# Machine-learning estimates

Calculations on Na2Sb4PbO13 (Cm) with ML-r2SCANh yield an ε∞ of 3.58.

With ML-DFT (r2SCAN), we obtain for amorphous SiO2/HfO2 with an oxide layer of 75% Tl and 25% U (remark: a learned potential made the glass; this method failed a lab check; the HfO2 is largely crystalline) a gate threshold voltage shift of -0.828 V.

Calculations on the (10-17) Sc5As4Se surface (R-3m) with ML-r2SCAN+rVV10 yield a work function of 3.83 eV.

Calculations on amorphous Ge42Se37As21 with ML-r2SCAN with HSE06's shift (remark: a learned potential made the glass; this method failed a lab check) yield an estimated Tauc optical gap of 0.76 eV.

Calculations on amorphous Si0.74Mg0.26O0.93N0.54 with ML-DFT (r2SCAN) (remark: a learned potential made the glass) yield an energy of formation per atom of -2.16 eV per atom.

Calculations on Pt3Ni6Mn2 intermetallic (Im-3m) with ML-DFT (r2SCAN) yield an incompressibility of 198 GPa.

Calculations on the (021) Cu8In7RhAu8S8 surface (C2) with ML-DFT (r2SCAN) yield a surface energy γ of 0.53 J m-2.

Calculations on Li2Ga2O7 (lithium gallium oxide) (C2/c) with ML-r2SCAN+U yield a conduction-band effective mass of 1.23 m0.

Calculations on amorphous Si65B20Bi8Zr7 oxide with ML-DFT (r2SCAN) (remark: a learned potential made the glass) yield a total dielectric constant (electronic + ionic) of 5.08.

With ML-r2SCAN+rVV10 with HSE06 band edges, we obtain for cubic BaTe (100) deposited on orthorhombic HfGeTe4 (010) a VBM of BaTe relative to HfGeTe4 of -0.25 eV.

Calculations on Ti3AuSb5 (titanium gold antimonide) (Pnma) with ML-r2SCAN+rVV10 yield a shear modulus of 46.9 GPa.

With ML-DFT (r2SCAN), we obtain for ordered K0.25Li1.75HfN2 (P1) an incompressibility of 116 GPa.